| formula | symmetry | theory | remark | result |
|---|---|---|---|---|
| Zn2Ag2Sn(010) slab | No. 65 | ML-r2SCAN | - | work function Φ 4.46 eV |
| Ba6PdTe3 | No. 164 | ML-r2SCAN | - | predicted energy band gap 0.00 eV |
| interface between crystalline MgRu and amorphous HfO2, with 4.5 O/nm² at the interface | - | ML-r2SCAN | a learned potential made the glass | work of adhesion W_ad for rigid separation 3.86 J/m² |
| triclinic Ca2V2O7(001)/hexagonal AgCoO2(0001) heterostructure | - | ML-r2SCAN+rVV10 with HSE06 band edges | - | VBO (film − the substrate) -2.68 eV |